Wherever a method is named below, the value is a machine-learned estimate of what it would give, not a calculation or measurement. Some random noise has been added.

The surrogate r2SCAN functional places the relaxed separation work (lower of the values for leaving the impurity on the film or on the substrate) for the interface between Mo(110) and LaAlO3(10-14) (rhombohedral perovskite structure) containing 7.4e14 atoms/cm² of C (remark: not checked against measurements) at 1.0 J/m2.
The surrogate HSE06 functional places the neutral-pair binding energy (positive when the pair is more stable than its separate neutral parts) for zinc-blende AlAs in which a single As vacancy has captured the Ag interstitial at about 2.9 eV.
As for the 1NN complex of one Br atom in place of a host Ge atom with Ni at a site normally held by Ge in germanium, the neutral binding energy (referenced to the two isolated neutral defects, positive if pairing is favoured) with surrogate HSE06 comes out at 1.70 eV.
For the interstitial trapping energy (energy before capture minus energy after, neutral charge states throughout) for a single Ru interstitial held at a monovacancy with two B substituted in its first shell in Si (Fd-3m), the surrogate HSE06 value is 4.4 eV.
Here the energy of segregation (dopant at the optimal interface site minus dopant in the semiconductor) for the Bi-on-Si substitution at the Si(001) face beneath a layer of amorphous Hf0.6Mg0.4O1.6 (remark: an idealized interface; a learned potential made the glass) is given by surrogate r2SCAN as -0.1 eV.
The surrogate HSE06 result for the defect-pair binding energy of 4H-SiC with Na at a site normally held by Si sitting right next to Nb at an interstitial site (remark: all defects neutral) is about 6.5 eV.
Entry for the PtZn/Si(001) interface with S occupying one Si site (remark: an idealized interface): surrogate r2SCAN solute segregation energy (energy with the dopant at its preferred interface site less that with it in the semiconductor) = about -1.89 eV.
For the impurity-modified work of separation for Pd(111) bonded to rock salt-type CaO(110) with an amount of C equivalent to 1/2 ML in between (remark: not checked against measurements), the surrogate r2SCAN value is about 1.9 J/m².
Based on surrogate HSE06, the binding energy for Co at an interstitial site and O occupying one Si site on neighbouring sites in SiGe, ordered as zinc blende (the real alloy is random) (remark: all defects neutral) is estimated at 1.5 eV.
The segregation energy (minimum dopant energy over interface sites minus its energy within the semiconductor) that surrogate r2SCAN assigns to TiSi2 on Ge(001) with an interstitial vanadium atom at the interface (remark: an idealized interface) is -3.3 eV.
The surrogate r2SCAN interfacial segregation energy for an interface between ErBi and Si(111) containing one Ta atom in an interstitial position (remark: an idealized interface) is about -2.2 eV.
For a complex of one vacancy and four Sb on adjoining lattice sites in Si after capturing the F interstitial, the interstitial trapping energy (energy before capture minus energy after, neutral charge states throughout) expected from surrogate HSE06 is 0.68 eV.
Based on surrogate r2SCAN, the best-site segregation energy for interstitial F at the Er5Si3/Si(001) interface (remark: an idealized interface) is estimated at about -3.3 eV.
Turning to one Sb atom in place of a host O atom as a nearest neighbour of the Al-on-Ti substitution in anatase TiO2, the surrogate HSE06 pair dissociation energy (energy needed to split the neutral pair into isolated neutral defects) amounts to 1.6 eV.
At the surrogate HSE06 level, the binding energy (separated minus paired, all defects neutral) for the first-neighbour pair formed by one S atom in an interstitial position and a single F interstitial in InGaAs2 (P-4m2) is 0.89 eV.
The table lists the surrogate HSE06 incremental interstitial binding energy for the Bi3V complex in Ge after capturing the Ni interstitial (remark: all defects neutral) as 1.1 eV.
